We used a machine-learned model to estimate what the named method would give for every value below; these are not calculations or measurements. Some random noise has been added.

For a system consisting of boron at a site normally held by Si at the interface that Si (100) forms with a-Ba0.8La0.2O1.1 (remark: an idealized interface; a learned potential made the glass), the ML-r2SCAN meta-GGA segregation energy (dopant energy at the best interface site minus that inside the semiconductor) is -0.93 eV.
Using ML-r2SCAN meta-GGA, we find that the dopant segregation energy (positive if the dopant prefers the semiconductor interior to every interface site) for aluminum on the Ge sublattice located at the Ge (100)/Tl (hcp) boundary (remark: an idealized interface) is -0.2 eV.
ML-r2SCAN meta-GGA segregation energy (energy change on moving the dopant from inside the semiconductor to its most stable interface site) for sulfur at a site normally held by Si placed at the a-La0.6Sc0.4O1.5-on-SiGe (100) interface (remark: an idealized interface; a learned potential made the glass): -1.83 eV.
For platinum at an interstitial site at the interface of PtGe2 on Ge (111) (remark: an idealized interface), the interface segregation energy (referenced to the dopant inside the semiconductor, negative if the best interface site attracts it) at the ML-r2SCAN meta-GGA level of theory is -1.9 eV.
In the case of the palladium interstitial at the Si (100) face beneath a layer of a-Lu0.8Ti0.2O1.6 (remark: an idealized interface; a learned potential made the glass), the segregation energy (final minus initial energy as the dopant leaves the semiconductor interior for the best interface site) from ML-r2SCAN meta-GGA is about -0.4 eV.
For the bismuth-on-Ge substitution at the buried interface of ZrC (rock salt)-covered Ge (110) (remark: an idealized interface), ML-r2SCAN meta-GGA gives the minimum segregation energy (interface minus semiconductor interior, at the most favourable site) as about -1.4 eV.
The table lists the ML-r2SCAN meta-GGA segregation energy (best interface site versus semiconductor bulk, negative values favour pile-up) for the arsenic-on-Si substitution at the plane of contact between Ti5Sn3 and Si (111) (remark: an idealized interface) as -0.8 eV.
